Values estimated by a neural network for materials that may not exist

## Ba2SnSiN4 (I-4), N vacancy defect
ML-r2SCAN with HSE06 band edges results
remark: further charges may be stable
(+/0) CTL above the VBM: 2.48 eV

## FrMgSb (P63/mmc), Sb vacancy defect
ML-DD-RSH-CAM results
remark: further charges may be stable
(+/0) CTL above the VBM: 1.40 eV

## CdAl4As4Se (R3m), Al on Cd's site
ML-HSE results
remark: further charges may be stable
(+/0) CTL above the VBM: 2.22 eV

## CdIn4P4Se (R3m), Sb at the Cd position
ML-HSE results
remark: further charges may be stable
(+/0) CTL above the VBM: 1.25 eV

## GaIn2N3 (Cm), Si at the In position
ML-DD-RSH-CAM results
remark: further charges may be stable
(+/0) CTL above the VBM: 1.37 eV

## Ba4V2O9 (P21), vanadium-on-Ba antisite
ML-r2SCAN with HSE06 band edges results
remark: further charges may be stable
(+/0) CTL above the VBM: 3.29 eV

## germanium(IV) oxide (GeO2) (P3121), Al at the Ge position
ML-r²SCAN results
remark: further charges may be stable
(+/0) CTL above the VBM: 0.61 eV

## BaZnSnS4 (Fdd2), Sn-on-Zn antisite
ML-HSE results
remark: further charges may be stable
(+/0) CTL above the VBM: 1.63 eV

## Zn7CdTe7Se (P42/n), Zn interstitial
ML-DD-RSH-CAM results
remark: further charges may be stable
(+/0) CTL above the VBM: 1.56 eV

## Mg3B6C8 (C2221), Zn at the Mg position
ML-DD-RSH-CAM results
remark: further charges may be stable
(+/0) CTL above the VBM: 0.05 eV

## Sr4Nb2O9 (P63/m), Y at the Sr position
ML-r2SCAN with HSE06 band edges results
remark: further charges may be stable
(+/0) CTL above the VBM: 4.35 eV

## CaAgP (P63/mmc), P vacancy
ML-r2SCAN with HSE06 band edges results
remark: further charges may be stable
(+/0) CTL above the VBM: 0.42 eV

## BaMgS3 (P-1), Br at the S position
ML-r2SCAN+rVV10 with HSE06 band edges results
remark: further charges may be stable
(+/0) CTL above the VBM: 1.43 eV

## Sr2YSnP (P21/m), P vacancy
ML-DD-RSH-CAM results
remark: further charges may be stable
(+/0) CTL above the VBM: 0.67 eV

## stannous monofluorophosphate (SnPO3F) (P21/c), Sb at the Sn position
ML-r2SCAN+rVV10 with HSE06 band edges results
remark: further charges may be stable
(+/0) CTL above the VBM: 2.94 eV

## lithium calcium borate (LiCaBO3) (Pbca), Li interstitial
ML-r2SCAN with HSE06 band edges results
remark: further charges may be stable
(+/0) CTL above the VBM: 5.89 eV